Surrogate-model predictions

C (space group Fd-3m), complex of As replacing a C atom and a N atom at an interstitial site by estimated HSE06 => binding energy for E_F pinned at the conduction band's bottom 1.32 eV
monoclinic HfO2, Fe-on-Hf substitution and Ta on the Hf sublattice side by side by ML-estimated HSE06 => binding energy for E_F pinned at mid-gap 0.29 eV
wurtzite AlN, S_N-Ni_i pair by ML-predicted HSE06 => binding energy (positive if they attract) (S_N(0) + Ni_i(0) → S_N–Ni_i(0)) 0.66 eV
zircon, ZrSiO4, C on O's site next to Fe on Zr's site by ML-estimated HSE06 => charge-conserving binding energy for C_O(-2) + Fe_Zr(-1) → C_O–Fe_Zr(-3) -0.28 eV
rutile GeO2, interstitial Fe as a nearest neighbour of the Cl_i defect by estimated HSE06 => binding energy (positive if they attract) (Cl_i(+1) + Fe_i(+3) → Cl_i–Fe_i(+4)) -0.68 eV
zinc-blende SiGe, single Si vacancy directly beside S on the Ge sublattice, an ordered alloy by ML-predicted HSE06 => equilibrium binding energy at mid-gap 2.44 eV
hexagonal La2O3, single La vacancy next to the Cr interstitial by ML-predicted HSE06 => binding energy (positive if they attract) (v_La(-3) + Cr_i(0) → v_La–Cr_i(-3)) 0.92 eV
h-BN (space group P63/mmc), nearest-neighbor pair of a Ca atom occupying a B site and B on the N site by ML-HSE06 => fixed-charge binding energy for B_N(+1) + Ca_B(+1) → B_N–Ca_B(+2) 3.72 eV
alpha-quartz SiO2 (space group P3221), N interstitial beside a H atom at an interstitial site by ML-estimated HSE06 => binding energy (positive if they attract) (H_i(+1) + N_i(-1) → H_i–N_i(0)) 3.59 eV
zinc-blende GaAs, Ca_Ga-S_As pair by ML-HSE06 => binding energy with pair and constituents neutral 2.17 eV
2H-WSe2 (space group P63/mmc), single Ta atom replacing W in the first coordination shell of interstitial Ni by ML-predicted HSE06 => binding energy (positive if they attract) (Ta_W(-1) + Ni_i(0) → Ta_W–Ni_i(-1)) 0.09 eV
β-Ga2O3, Na-on-Ga substitution next to Y at a site normally held by Ga by ML-predicted HSE06 => complex binding energy with E_F at the host's own trapped hole's level 0.26 eV